Crystal; Symmetry; System; Theory; Remark; Result
BaY2Mg2Cr2Si2S13; P-1; -; ML-r2SCAN meta-GGA; without LO-TO splitting; highest-frequency Γ mode without LO–TO splitting 567 1/cm
BaLaRh2As2; P-3m1, No. 164; -; ML-r2SCAN meta-GGA; -; compression modulus 90 GPa
Ag8Mg16InGa7Se32; I-42m; (100) surface; ML-r2SCAN meta-GGA; -; surface energy 0.61 J/m²
In0.625Ga0.375P/Hg0.125Zn0.5Cd0.375S on GaAs(001); -; -; ML-HSE06+SOC; this method failed a lab check; conduction band offset ΔEc (positive if lower in In0.625Ga0.375P) -0.35 eV
La3Hf/amorphous ZrO2, interfacial oxygen 7 nm⁻²; -; -; ML-r2SCAN meta-GGA; a learned potential made the glass; rigid work of separation 3.88 J/m²
GaAl3N4; P3m1; Ga vacancy; ML-r2SCAN with HSE06 band edges; further charges may be stable; (0/-) thermodynamic transition level above the valence band edge 1.83 eV
diamond(111) covered by Eu; -; -; ML-r2SCAN meta-GGA; -; energy per unit interface area 2.70 J/m²
YSc2Ir; Pnma, No. 62; -; ML-r2SCAN meta-GGA; -; heat of formation -0.65 eV per atom
AuCr2Rh8; C2/m, No. 12; -; ML-r2SCAN meta-GGA; -; heat of formation -0.04 eV per atom
La2SnS (0001); R-3m, No. 166; -; ML-r2SCAN+rVV10; -; work function 3.73 eV
Cu3Ga3Te4Se2; C2; N on Te's site; ML-DD-RSH-CAM; further charges may be stable; (0/-) thermodynamic transition level above the valence band edge 0.04 eV
TeRh2In4 (1 0 3); P4/mmm, No. 123; -; ML-r2SCAN meta-GGA; -; surface energy 0.74 J/m²
CoHfSi2B12; Pnma, No. 62; -; ML-r2SCAN meta-GGA; -; heat of formation -0.14 eV per atom
Zr3Sc2Ge4P4S21; R-3m, No. 166; -; ML-r2SCAN+rVV10; -; predicted Eg 1.43 eV
Rb2Tl2HgMn5Te8; Pccm, No. 49; H(i); an ML model of the study of a defect (r2SCAN+rVV10, against HSE06's band edges); further charges may be stable; mid-gap defect formation energy in the most favourable chemical-potential limit 1.48 eV
3C-SiC(001) covered by ScAu; -; -; ML-r2SCAN with HSE06 band edges; this method failed a lab check; n-type Schottky barrier height 0.32 eV
SrLaMgTaO6; Pc, No. 7; Si(Sr); ML-HSE06 hybrid DFT; further charges may be stable; (0/-) thermodynamic transition level above the valence band edge 5.01 eV
Cs2TaI5Cl (1 1 2); I4mm, No. 107; -; ML-r2SCAN+rVV10; -; surface energy 0.16 J/m²
amorphous ZrO2-Y2O3-SiO2-Ta2O5 (32.7 mol% SiO2, 18.3 mol% Y2O3 and 12.4 mol% Ta2O5, balance ZrO2); -; -; ML-r2SCAN meta-GGA; a learned potential made the glass; static relative permittivity εr 15.4
Al3Sc(111) coating on NaF(001) (rock salt type); -; -; ML-r2SCAN+rVV10; this method failed a lab check; W_sep 0.38 J/m²
Li2ZnSeS; P3m1, No. 156; -; ML-r2SCAN meta-GGA; -; compression modulus 48.0 GPa
C14H10BrN3O2; P-1, No. 2; -; ML-r2SCAN+rVV10; -; heat of formation -0.05 eV per atom
HfLi4Sn; F-43m; -; ML-r2SCAN meta-GGA; -; heat of formation -0.14 eV per atom
amorphous Hf0.7Ba0.3O1.7 on an InGaAs2 substrate; -; -; ML-r2SCAN with hybrid band edges; "a learned potential made the glass; this method failed a lab check"; CBO (Hf0.7Ba0.3O1.7 minus InGaAs2) 2.85 eV